# Approximate values from a learned model for real and hypothetical materials (not calculations)

Within ML-r²SCAN, NbB2 on top of CdTe(110) is found to have an interface energy of 1.4 J/m².
A Si substitutional on S in Ba4Cr2NbS9 (space group P321) (defect formation energy minimized over growth conditions) was studied in ML-r2SCAN+rVV10 with HSE06 band edges (remark: further charges may be stable), where its formation energy with Fermi level in mid gap equals 2.8 eV.
Within ML-r²SCAN, chalcopyrite ZnSiSb2 is found to have a mean lattice thermal conductivity with one isotope of each element at 300 K by the Boltzmann equation in r2SCAN of 22 W/(m K).
Within ML-r2SCAN+rVV10 with HSE06 band edges, Bi(0001) on top of orthorhombic perovskite-structured CaSnO3(001) is found to have an electron barrier of 0.8 eV.
ordered NdHoTe0.25Se2.5S0.25 (space group Imm2) was studied in ML-r2SCAN+rVV10, where its electron effective mass equals 0.5 electron masses.
the PdBi2/MoSi2N4 monolayer junction was studied in ML-r2SCAN+rVV10, where its unrelaxed work of separation equals 0.3 J/m².
Ag5Au6Sn (space group Immm) was studied in ML-r²SCAN, where its predicted band gap equals 0.0 eV.
Y7Ca8MoN32 (space group C2) was studied in ML-r2SCANh, where its predicted band gap equals 0.4 eV.
Within ML-HSE06, a (0 1 1) slab of chloryl fluoride (ClO2F) (space group P212121) (from the bulk band edges) is found to have an ionization energy of 9.5 eV.
Within ML-r²SCAN, Nb2PTe2 (space group P21/m) is found to have a bulk modulus of 58 GPa.
Within ML-r2SCAN with HSE06 band edges, a N substitutional on O in yttrium(III) oxide (Y2O3) (space group P-3m1) (remark: further charges may be stable) is found to have a transition level above valence band (0/-1) of 2.1 eV.
cesium chromium tribromide (CsCrBr3) (space group C2/c) was studied in ML-r2SCAN+rVV10, where its hole mass equals 9 m_e.
Within ML-r²SCAN, ScGeC6 (space group P63mc) is found to have an electronic permittivity of 5.7.
A (10-11) slab of CaTi4Mn2 (space group R-3m) was studied in ML-r²SCAN, where its work function equals 3.1 eV.
Within ML-r2SCAN+rVV10 with HSE06 band edges, a Fm-3m HfN(100) contact on Cmc21 BaMgF4(010) (remark: this method failed a lab check) is found to have an electron barrier of 0.9 eV.
Within ML-HSE06 + SOC, the InAs–In0.6875Ga0.3125As0.5Sb0.5 heterointerface, coherently strained to (001)-oriented InAs (remark: this method failed a lab check) is found to have an electron barrier from the first layer into the second of 0.3 eV.
Within ML-r²SCAN, B and Rh on each other's sites in YRh2B2 (space group Fddd) (charge: 0) is found to have an energy to exchange two nearby atoms of 2.3 eV.
Within ML-r2SCAN+rVV10, thallium tetrathiophosphate (Tl3PS4) (space group Pnma) is found to have a bulk modulus of 22 GPa.
Within ML-r2SCAN, quasi-harmonic to first order, Gd2CI (space group P63/mmc) is found to have a mean linear thermal expansion at 300 K by r2SCAN of 13 10⁻⁶/K.
Within ML-HSE06, As7PO20 (space group P1) is found to have a predicted band gap of 3.4 eV.
La3Ge2Si (space group Pnma) was studied in ML-r²SCAN, where its shear modulus equals 34 GPa.
Within ML-r2SCAN with HSE06 band edges, a C substitutional on As in RbAsS3 (space group P21) (defect formation energy minimized over growth conditions) (remark: further charges may be stable) is found to have a formation energy with Fermi level in mid gap of 2.0 eV.
Within ML-DD-RSH-CAM, Li on Sr's site in SrZn2(AsO4)2 (space group P21/c) (remark: further charges may be stable) is found to have a transition level above valence band (0/-1) of 2.8 eV.
ZrZnGa (space group P-6m2) was studied in ML-r²SCAN, where its plasma frequency equals 4.0 eV.